Q: What does ML-r2SCAN+rVV10 give for a (011)-oriented surface of PbS$_4$Si$_2$ (space group Cccm)?
A: The ionization potential is 6.19 eV.

Task: estimate the ML-r²SCAN result for a (012)-oriented surface of O$_{13}$Te$_2$W$_2$Y$_2$ (space group P$\bar{1}$).
Answer: ionization potential 7.12 eV

Task: estimate the ML-GGA-PBEsol result for the (11-1) surface of MgZn15O16 (space group Cm).
Answer: ionization potential 5.91 eV

Q: What does ML-r²SCAN give for a (100)-oriented surface of indium aluminum sulfide InAlS$_5$ (space group I$\bar{4}$)?
A: The ionization potential is 6.33 eV.

Q: What does ML-r2SCAN+rVV10 give for a (100)-oriented surface of Ge$_3$MgO$_7$ (space group P$\bar{1}$)?
A: The ionization potential is 7.99 eV.

Task: estimate the ML-r2SCAN+rVV10 result for the (001) surface of BaZrN2 (space group P4/nmm).
Answer: ionization potential 2.27 eV

Q: What does ML-r2SCAN+rVV10 give for a (10$\bar{1}$2)-oriented surface of lithium magnesium indium telluride LiMgInTe$_3$ (space group P321)?
A: The ionization potential is 5.60 eV.

Q: What does ML-r2SCAN+rVV10 give for a (010)-oriented surface of C$_{12}$H$_{18}$O$_5$ (space group Pc)?
A: The ionization potential is 5.51 eV.

Task: estimate the ML-r²SCAN result for a (031)-oriented surface of lead lanthanum oxide PbLa$_2$O$_5$ (space group Pnma).
Answer: ionization potential 5.76 eV

Q: What does ML-r²SCAN give for a (001)-oriented surface of BiCa$_4$LaO$_{12}$Sb$_2$ (space group P2$_1$)?
A: The ionization potential is 4.71 eV.

Task: estimate the ML-r²SCAN result for a (010)-oriented surface of bismuth manganese scandium oxide Bi$_2$MnScO$_6$ (space group P2$_1$/c).
Answer: ionization potential 5.16 eV

Task: estimate the ML-r²SCAN result for a (0001)-oriented surface of CdNaO$_4$Sb (space group R$\bar{3}$).
Answer: ionization potential 5.78 eV